Estimated by a model fitted to DFT

Within ML-predicted r²SCAN+rVV10, tetragonal MoO2(001) grown on tetragonal Zr3Te(100) is found to have a separation work of 2.9 J m-2.
a film of Mg(0001) on MoB(110) (α-MoB type) was studied in ML-predicted r²SCAN+rVV10 (remark: this method has passed no lab check, and failed one on pairs that react), where its ideal work of separation (W_sep) equals 2.5 J m-2.
Within ML-predicted r²SCAN+rVV10, Pnna BiNbO4(010) on Pm-3m KMgH3(110) is found to have a separation work of 0.7 J m-2.
Within ML-predicted r²SCAN+rVV10, cubic NiAl(110) grown on cubic V3Ge(110) is found to have a separation work of 4.4 J m-2.
ζ-Fe2N-type W2C(010) grown on β-TeO3(01-12) was studied in ML-predicted r²SCAN+rVV10 (remark: this method failed a lab check: work of separation), where its separation work equals 6.6 J m-2.
Within ML-predicted r²SCAN+rVV10, Fd-3m PrPt2(110) on Pna21 MgSiN2(010) (remark: this method failed a lab check: work of separation) is found to have a separation work of 2.1 J m-2.
a film of TiAl(101) on Y2Si2O7(110) (thortveitite type) was studied in ML-predicted r²SCAN+rVV10 (remark: this method failed a lab check: a work of adhesion's change between two substrates), where its ideal work of separation (W_sep) equals 1.2 J m-2.
tetragonal FePt(100) grown on cubic TiW(100) [bcc (100)] was studied in ML-predicted r²SCAN+rVV10, where its separation work equals 5.2 J m-2.